Estimates for ideal, clean interfaces

estimated r2SCAN+rVV10 gives Pmc21 AlInN2(010) [wurtzite (10-10)] covered by Pnma MoGe2(101) (remark: this method failed a lab check: work of separation) a work of separation of 2.8 J m⁻². estimated r2SCAN+rVV10 gives Pm-3m BaNbO3(111) covered by Pm-3m HfRu(111) a work of separation of 3.2 J m⁻². estimated r2SCAN+rVV10 gives La(001) on Al-ended Ta2AlC(0001) (211 MAX structure) (remark: this method has passed no lab check, and failed one on pairs that react) a work of separation of 2.3 J m⁻². estimated r2SCAN+rVV10 predicts that P-6m2 WC(10-10) covered by Pm-3m NiAl(111) has a work of separation of 4.3 J m⁻². estimated r2SCAN+rVV10 predicts that an Ir(001) coating on C-ended Ti3AlC(001) (remark: this method has passed no lab check, and failed one on pairs that react) has a work of separation of 5.3 J m⁻². estimated r2SCAN+rVV10 predicts that I4/mmm HfH2(112) covered by P4/mbm V3B2(201) has a work of separation of 3.5 J m⁻². estimated r2SCAN+rVV10 gives Pn-3m SiC2N4(110) covered by Pbam Ca2SnO4(101) a work of separation of 0.5 J m⁻². estimated r2SCAN+rVV10 gives Pm-3m AuZn(110) covered by Fd-3m NdMg2(100) a work of separation of 2.3 J m⁻². estimated r2SCAN+rVV10 gives Im-3m Li(111) on Pm-3m Ni3Si(110) a work of separation of 2.7 J m⁻². estimated r2SCAN+rVV10 gives P-62m CaP(10-10) covered by Amm2 BaTiO3(010) a work of separation of 1.3 J m⁻². estimated r2SCAN+rVV10 predicts that Fm-3m Rh2P(111) covered by Pbam Ti9Se2(100) has a work of separation of 4 J m⁻². estimated r2SCAN+rVV10 gives F-43m CdSe(100) covered by Fm-3m ThSe(100) (remark: this method failed a lab check: work of separation) a work of separation of 1.2 J m⁻². estimated r2SCAN+rVV10 gives a Sc(0001) coating on OsB2(210) (remark: this method has passed no lab check, and failed one on pairs that react) a work of separation of 4.3 J m⁻². estimated r2SCAN+rVV10 gives P63/mmc Hf(10-11) covered by Pnma Ni2Si(001) a work of separation of 5.2 J m⁻². estimated r2SCAN+rVV10 predicts that P63/mmc Ti3SiC2(0001) on Cmmm Nb5B6(010) has a work of separation of 4.8 J m⁻². estimated r2SCAN+rVV10 predicts that Fm-3m MgO(100) covered by P4/mmm PdHg(101) (remark: this method failed a lab check: work of separation) has a work of separation of 0.6 J m⁻².